Predictions of a model fitted to DFT (not simulated directly).

crystal & functional & interface energy [J/m²] \\
\hline
Hf3Si2 on α-Ga2O3(0001) & ML-r²SCAN & -3.51 \\